These calculated values have been blurred a little, so none is exact

## magnesia (Fm-3m), nearest-neighbor Al_Mg–N_O pair
approximate HSE06 hybrid DFT results
pair binding energy (positive means attraction) for neutral defects: 4.77 eV

## 4H-silicon carbide, nearest-neighbor N_C–N_i pair
approximate HSE06 hybrid DFT results
remark: N_i can rearrange into a lower defect
pair binding energy (positive means attraction) for neutral defects: 2.65 eV

## low quartz (silicon dioxide), nearest-neighbor O_i–O_i pair
approximate HSE06 hybrid DFT results
pair binding energy (positive means attraction) for O_i (q = 0) + O_i (q = 0) ⇌ (O_i–O_i) (q = 0): 1.85 eV

## ordered Hf0.5Zr0.5O2 (Pc), nearest-neighbor N_O–Sc_Hf pair, ordered alloy
approximate HSE06 hybrid DFT results
pair binding energy (positive means attraction) for N_O (q = +1) + Sc_Hf (q = -1) ⇌ (N_O–Sc_Hf) (q = 0): 0.48 eV